Properties predicted by machine learning (not calculations):

Tl/O site exchange in monoclinic O5TiTl2 (C2/c) (charge: 0) was studied in ML-r2SCAN+rVV10, where its ΔE for site exchange of a nearby atom pair equals 4.7 eV.

Within ML-r2SCAN+rVV10, Cu and In on each other's sites in CuMn2InSe4 (I-42m) (charge: 0) is found to have a ΔE for site exchange of a nearby atom pair of 0.9 eV.

Within ML-r2SCAN+rVV10, Ga/Mo site exchange in hexagonal GaMo3Se3 (P6_3/m) (charge: 0) is found to have a ΔE for site exchange of a nearby atom pair of 4.4 eV.

Within ML-r²SCAN, Ag/Pb site exchange in trigonal Ag2PbO2 (silver plumbite) (P3) (charge: 0) is found to have a ΔE for site exchange of a nearby atom pair of 1.0 eV.

Within ML-r²SCAN, Sr/N site exchange in orthorhombic NNiSr (Pnma) (charge: 0) is found to have a ΔE for site exchange of a nearby atom pair of 6.5 eV.

Si/Hf site exchange in tetragonal HfSiO4 (hafnium silicate) (I4_1/amd) (charge: 0) was studied in ML-r²SCAN, where its ΔE for site exchange of a nearby atom pair equals 7.9 eV.

Ir/Li site exchange in monoclinic AgF6IrLi (C2/c) (charge: 0) was studied in ML-r²SCAN, where its ΔE for site exchange of a nearby atom pair equals 1.9 eV.

Ga/In site exchange in tetragonal ordered In0.5Ga0.5P (I-42d) (charge: 0) was studied in ML-r²SCAN, where its ΔE for site exchange of a nearby atom pair equals 0.1 eV.

Within ML-r²SCAN, Zn/Hf site exchange in tetragonal GaHfSiZn (P4mm) (charge: 0) is found to have a ΔE for site exchange of a nearby atom pair of 2.1 eV.

As/B site exchange in monoclinic AsB3P2 (Cc) (charge: 0) was studied in ML-r2SCAN+rVV10, where its ΔE for site exchange of a nearby atom pair equals 3.3 eV.

Na/Ag site exchange in hexagonal AgIn2NaO4 (P6_3/mmc) (charge: 0) was studied in ML-r²SCAN, where its ΔE for site exchange of a nearby atom pair equals 1.1 eV.

Within ML-r²SCAN, Ba/B site exchange in triclinic B6Ba3CrO15Pm (P1) (charge: 0) is found to have a ΔE for site exchange of a nearby atom pair of 4.5 eV.

Within ML-r2SCAN+U, W/Co site exchange in tetragonal BCoO6W (P4/nnc) (charge: 0) is found to have a ΔE for site exchange of a nearby atom pair of 2.4 eV.

Pd/K site exchange in hexagonal KPd5 (P6/mmm) (charge: 0) was studied in ML-r²SCAN, where its ΔE for site exchange of a nearby atom pair equals 2.7 eV.

Ga and Mo on each other's sites in WMoGa4 (Pbam) (charge: 0) was studied in ML-r²SCAN, where its ΔE for site exchange of a nearby atom pair equals 2.3 eV.

Mn and Sn on each other's sites in Fr2SnMn3O9 (P63/m) (charge: 0) was studied in ML-r²SCAN, where its ΔE for site exchange of a nearby atom pair equals 0.9 eV.

Within ML-r²SCAN, N/C site exchange in triclinic C11H11N3O (P-1) (charge: 0) is found to have a ΔE for site exchange of a nearby atom pair of 0.4 eV.

Within ML-r²SCAN, Bi and U on each other's sites in BiUO4 (P21/c) (charge: 0) is found to have a ΔE for site exchange of a nearby atom pair of 1.4 eV.

Hf/Ta site exchange in trigonal CHf2Ta (P-3m1) (charge: 0) was studied in ML-r²SCAN, where its ΔE for site exchange of a nearby atom pair equals 0.2 eV.

Within ML-r²SCAN, Ag and Si on each other's sites in Ag2SiO3 (P-31m) (charge: 0) is found to have a ΔE for site exchange of a nearby atom pair of 5.3 eV.

Al and Y on each other's sites in YAl4 (I4/mmm) (charge: 0) was studied in ML-r²SCAN, where its ΔE for site exchange of a nearby atom pair equals 2.4 eV.

Within ML-r²SCAN, Ga/Mn site exchange in trigonal GaMnO6Sb (P312) (charge: 0) is found to have a ΔE for site exchange of a nearby atom pair of 0.7 eV.

Ga/Si site exchange in orthorhombic F2Ga2O4Si (Pnma) (charge: 0) was studied in ML-r²SCAN, where its ΔE for site exchange of a nearby atom pair equals 1.7 eV.

Li/Np site exchange in tetragonal Li4NpO5 (I4/m) (charge: 0) was studied in ML-r²SCAN, where its ΔE for site exchange of a nearby atom pair equals 4.0 eV.

Nb/Y site exchange in monoclinic YNbO4 (yttrium niobate) (P2/c) (charge: 0) was studied in ML-r²SCAN, where its ΔE for site exchange of a nearby atom pair equals 2.6 eV.

Within ML-r2SCAN+rVV10, Cd/Cu site exchange in monoclinic Cd3CuInS5 (C2) (charge: 0) is found to have a ΔE for site exchange of a nearby atom pair of 0.1 eV.

Bi/Sc site exchange in monoclinic Bi2O9Sc4 (P2_1) (charge: 0) was studied in ML-r2SCAN+U, where its ΔE for site exchange of a nearby atom pair equals 1.3 eV.

Si/Tc site exchange in tetragonal SiTc3Y (P4/nmm) (charge: 0) was studied in ML-r2SCAN+rVV10, where its ΔE for site exchange of a nearby atom pair equals 1.7 eV.

Within ML-r²SCAN, Co/Ba site exchange in hexagonal BaCaCo3InPd4 (P6_3/mmc) (charge: 0) is found to have a ΔE for site exchange of a nearby atom pair of 3.4 eV.

K/Te site exchange in monoclinic ordered KTe0.5Se1.5 (P2_1/c) (charge: 0) was studied in ML-r2SCAN+rVV10, where its ΔE for site exchange of a nearby atom pair equals 1.7 eV.

Zr and Lu on each other's sites in Lu2ZrO5 (C2/c) (charge: 0) was studied in ML-r2SCAN+U, where its ΔE for site exchange of a nearby atom pair equals 0.3 eV.

Within ML-r²SCAN, Ni and Al on each other's sites in GeNi4Al (F-43m) (charge: 0) is found to have a ΔE for site exchange of a nearby atom pair of 0.9 eV.